| Crystal | Symmetry | Theory | Result |
|---|---|---|---|
| AgMg2GaS4 | I-42m | ML-r2SCAN and r2SCAN+rVV10 | electronic permittivity 4.77 |
| Si2MgTiSe4 | #31 | ML-HSEsol | electronic permittivity 9.1 |
| SrSc2Cl8 | #12 | ML-r2SCAN | electronic permittivity by r2SCAN 3.01 |
| Ga2AlP3HCl | C2/m | ML-HSEsol | electronic permittivity 5.99 |
| RbF | #225 | ML-HSE06 | electronic permittivity 1.99 |
| Ag2ZnSiS4 | P42/m | ML-r2SCAN | electronic permittivity by r2SCAN 5.10 |
| Rb6O(SeO4)2 | #225 | ML-r2SCAN | electronic permittivity by r2SCAN 2.44 |
| Cu2VO(PO4)2 | #108 | ML-r2SCAN+U and HSE06 | electronic permittivity 3.01 |
| Li3Ta3OS2F12 | Cc | ML-r2SCANh | electronic permittivity 2.47 |
| CsMoO3F | #2 | ML-r2SCAN | electronic permittivity by r2SCAN 2.80 |
| BaLa2O4 | #122 | ML-r2SCAN | electronic permittivity by r2SCAN 4.47 |
| C10H12O14Gd2 | #99 | ML-HSE06 | electronic permittivity 2.55 |
| KNaTa2Si4O14 | #7 | ML-r2SCAN | electronic permittivity 2.92 |
| C14H14INO | P21 | ML-r2SCAN | electronic permittivity by r2SCAN 3.01 |
| Mg5(VO4)3F | P63/m | ML-r2SCAN | electronic permittivity 3.22 |
| CaEu3O3(OH)5·H2O | #2 | ML-HSE06 | electronic permittivity 3.25 |
| Al12Zn8SnSe2O26 | Cm | ML-HSE06 | electronic permittivity 3.32 |
| ZnCr2F12 | P-1 | ML-HSE06 | electronic permittivity 2.70 |
| GaS2 | #14 | ML-r2SCAN | electronic permittivity 4.97 |
| KVO3 | #160 | ML-HSE06 | electronic permittivity 3.80 |
| CdGaSbTe | #24 | ML-r2SCAN | electronic permittivity by r2SCAN 11.6 |
| Ti4OsBr4 | #15 | ML-HSE06 | electronic permittivity 8.4 |
| PdGa2S4 | #13 | ML-r2SCAN and HSE06 | electronic permittivity 6.15 |
| Al4AsSb3 | #215 | ML-HSE06 | electronic permittivity 9.8 |